Estimated by a model fitted to DFT

α-quartz germanium dioxide, Ni–C complex (Ni_i–C_Ge)
functional: ML-predicted HSE06
pair binding energy for C_Ge^{0} + Ni_i^{0} + 2 e⁻ → (C_Ge–Ni_i)^{2-} (positive = bound): 0.75 eV